Estimates, from a fitted model

For each compound: ML-estimated static dielectric constant ε(0); ML-estimated heat of formation [eV/atom]; ML-estimated melting point [K]; ML-estimated total thermal conductivity [W/(m K)]
LuH2BrO2: 11.2, -2.2, 1025, 1.81
Cl<sub>9</sub>Cs<sub>6</sub>I<sub>3</sub>Ru<sub>2</sub>: 6.1, -1.6, 726, 0.54
CaNb<sub>2</sub>O<sub>8</sub>Zr: 26.1, -3.3, 1942, 2.11
Ba<sub>5</sub>Hf<sub>3</sub>O<sub>15</sub>Ti<sub>2</sub>: 58, -3.6, 2590, 4.46
monoclinic AlB<sub>3</sub>O<sub>10</sub>Sr<sub>4</sub> (Cm): 9.2, -3.2, 1643, 1.81
KNdNb<sub>1.9</sub>Ta<sub>0.1</sub>O<sub>7</sub>: 52, -3.1, 1724, 1.24
tetragonal CaK<sub>2</sub>O<sub>12</sub>V<sub>4</sub> (P4/nbm): 8.3, -2.5, 1162, 1.81
LiO<sub>4</sub>PSn: 11.5, -2.3, 991, 1.72